Machine-learning estimates, not calculations

An interstitial Fe atom paired with Mg occupying one Hf site at nearest-neighbour distance in monoclinic HfO2 was studied in ML-predicted HSE06, where its binding energy in the neutral charge state equals 5.26 eV.